Estimated by a model fitted to DFT

Formula & Method & Remark & Work of separation [J/m²] \\
\hline
BiO₂(111) on a Si(111) substrate & ML-estimated r2SCAN+rVV10 & - & 4.94 \\
hexagonal GaN(112̄0) on a CaGeN₂(001) substrate & ML-estimated r2SCAN+rVV10 & - & 3.11 \\
ZrRu(100) on a MgO(100) substrate & ML-estimated r2SCAN+rVV10 & this method failed a lab check: work of separation & 1.37 \\
V₂AlC(0001) on a ThRh₃(110) substrate & ML-estimated r2SCAN+rVV10 & - & 5.12 \\
ZrSiS(001) on a SmRh(100) substrate & ML-estimated r2SCAN+rVV10 & - & 2.51 \\
MgAu(111) on a LaCuO₃(011̄2) substrate & ML-estimated r2SCAN+rVV10 & - & 4.6 \\
Au(001) on MgWO4(−111) (wolframite structure) & ML-estimated r2SCAN+rVV10 & this method failed a lab check: a work of adhesion's change between two substrates & 0.56 \\
I41/a SrZnF4(001) on Aem2 Bi2TeO5(100) & ML-estimated r2SCAN+rVV10 & - & 0.62 \\
Im-3m Ir3Ge7(100) on Pm-3m ThRh3(100) & ML-estimated r2SCAN+rVV10 & - & 4.55 \\
Rb₂O(111) on an AuI(001) substrate & ML-estimated r2SCAN+rVV10 & - & 0.41 \\
V₃S(101) on a Ti₃O(101̄0) substrate & ML-estimated r2SCAN+rVV10 & - & 3.72 \\
HfSe₂(0001) on a MoSe₂(0001) substrate & ML-estimated r2SCAN+rVV10 & - & 0.28 \\
ScAs(100) on a MgSc₂S₄(100) substrate & ML-estimated r2SCAN+rVV10 & this method failed a lab check: work of separation & 0.82 \\
Zr(0001) on a NbP(001) substrate & ML-estimated r2SCAN+rVV10 & - & 4.3 \\
YZn(110) on an YB₂(101̄1) substrate & ML-estimated r2SCAN+rVV10 & - & 2.21 \\
Fd-3m LaMg2(111) on P63/mmc Dy(0001) & ML-estimated r2SCAN+rVV10 & - & 1.96 \\
Ti(0001) on a Ni₃Si(111) substrate & ML-estimated r2SCAN+rVV10 & - & 5.16 \\
P4/mmm MnPd(001) on Pm-3m SrTiO3(100) & ML-estimated r2SCAN+rVV10 & this method failed a lab check: work of separation & 2.43 \\
GaAs(110) on an ErAuSn(110) substrate & ML-estimated r2SCAN+rVV10 & - & 1.47 \\
Ag(111) on a Ca(110) substrate & ML-estimated r2SCAN+rVV10 & - & 1.68 \\
VB₂(101̄2) on an α-W(110) substrate & ML-estimated r2SCAN+rVV10 & - & 5.02 \\
Ta(110) on Al2SiO5(001) (andalusite structure) & ML-estimated r2SCAN+rVV10 & this method failed a lab check: a work of adhesion's change between two substrates & 1.61 \\
Cs(110) on a HfSe₃(101̄) substrate & ML-estimated r2SCAN+rVV10 & this method failed a lab check: work of separation & 1.06 \\
ThTe(110) on a Ta(100) substrate & ML-estimated r2SCAN+rVV10 & - & 2.73 \\
Pm-3m ErMg(110) on Pmc21 ScAlN2(100) [wurtzite (11-20)] & ML-estimated r2SCAN+rVV10 & this method failed a lab check: work of separation & 2.2 \\
ZrSi₂(021) on a Tc(101̄0) substrate & ML-estimated r2SCAN+rVV10 & - & 3.95 \\
RuB₂(110) on a NaCl(110) substrate & ML-estimated r2SCAN+rVV10 & this method failed a lab check: work of separation & 0.7 \\
TiRe(110) on a B₆O(011̄2) substrate & ML-estimated r2SCAN+rVV10 & this method failed a lab check: work of separation & 4.53 \\
Ce(001) on VC(110) (rock salt structure) & ML-estimated r2SCAN+rVV10 & this method has passed no lab check, and failed one on pairs that react & 4.47 \\
Al(111) on LaPO₄(001) (monazite structure) & ML-estimated r2SCAN+rVV10 & this method failed a lab check: a work of adhesion's change between two substrates & 0.74 \\
Ga(100) on a FePt(101) substrate & ML-estimated r2SCAN+rVV10 & - & 3.05 \\
TiGa₃(001) on a PtGe(001) substrate & ML-estimated r2SCAN+rVV10 & - & 2.47 \\